Source of all values: a machine-learned model estimating the named method's output, not calculations or measurements. Some random noise has been added.

For BeO (P63mc) containing As on the O sublattice and a single Mo interstitial as nearest neighbours, the binding energy (cost of moving the two defects far apart, all species neutral) at the surrogate HSE06 level of theory is 6.3 eV.
If surrogate HSE06 is used for substitutional Zn on the Hf site adjacent to one Ag atom in place of a host Hf atom in HfSiO4, the resulting association energy (energy released on pairing, with all species neutral) is about 0.2 eV.
Turning to a complex of Te substituting for O and the Co interstitial at nearest-neighbour separation in HfZrO4, the surrogate HSE06 defect binding energy (pair and separate parts all uncharged, positive means bound) amounts to about 0.4 eV.
Within surrogate HSE06, the defect-pair binding energy (all species neutral, positive for attraction) for an interstitial Mn atom taken up by the O vacancy in GeO2 (P42/mnm) comes to about 2.48 eV.
When the Ag interstitial taken up by a single Si vacancy in hafnon, HfSiO4 is treated with surrogate HSE06, the defect binding energy (pair and separate parts all uncharged, positive means bound) is 8.1 eV.
The value we adopt for the surrogate HSE06 pairwise binding energy of La on the Zn sublattice immediately neighbouring a single N interstitial in ZnSe (F-43m) (remark: all defects neutral) is about 2.9 eV.
Note on substitutional Au on the Si site in the first coordination shell of the As_C substitutional defect in 4H-SiC: binding energy (separated minus paired, all defects neutral) with surrogate HSE06 is 3.1 eV.
If surrogate HSE06 is used for cuprite Cu2O containing Zn at an interstitial site and Ni on the Cu sublattice as nearest neighbours (remark: all defects neutral), the resulting defect-pair binding energy is about 1.33 eV.
